{"formula": "Ca-Sc-In-Rh compound Ca3Sc9In4Rh8", "sg": "Pm-3m", "xc": "ML-DFT-r2SCAN", "real permittivity ε′ at 633 nm": 0}
{"formula": "Ca-Hf-Sn compound Ca4HfSn3", "sg": "I4/mcm", "xc": "ML-DFT-r2SCAN", "real permittivity ε′ at 633 nm": 9}
{"formula": "Rh-Pt-Be compound RhPt3Be2", "sg": "Pmc2_1", "xc": "ML-DFT-r2SCAN", "real permittivity ε′ at 633 nm": -10}
{"formula": "Ca-Rh-Nb-Al compound CaRhNb2Al2", "sg": "Pmma", "xc": "ML-DFT-r2SCAN", "real permittivity ε′ at 633 nm": 0}
{"formula": "Y-Ga-Pb compound Y5Ga2Pb13", "sg": "P2/m", "xc": "ML-DFT-r2SCAN", "real permittivity ε′ at 633 nm": -13}
{"formula": "Ti-Pt-Ni compound Ti6PtNi", "sg": "P2/m", "xc": "ML-DFT-r2SCAN", "real permittivity ε′ at 633 nm": -5}
{"formula": "TiMn5Al3", "sg": "P-62m", "xc": "ML-DFT-r2SCAN", "real permittivity ε′ at 633 nm": -1}
{"formula": "niobium rhodium selenide Nb2RhSe4", "sg": "C2/m", "xc": "ML-DFT-r2SCAN", "real permittivity ε′ at 633 nm": 6}
{"formula": "Mo-In-Ba compound Mo7InBa2", "sg": "I4/mmm", "xc": "ML-DFT-r2SCAN", "real permittivity ε′ at 633 nm": 5}
{"formula": "Ti2BAs", "sg": "P6_3/mmc", "xc": "ML-DFT-r2SCAN", "real permittivity ε′ at 633 nm": 6}
{"formula": "titanium zinc palladium carbide Ti4ZnPdC2", "sg": "P-6m2", "xc": "ML-DFT-r2SCAN", "real permittivity ε′ at 633 nm": 3}
{"formula": "CaLuSbPd12", "sg": "P4/mmm", "xc": "ML-DFT-r2SCAN", "real permittivity ε′ at 633 nm": 0}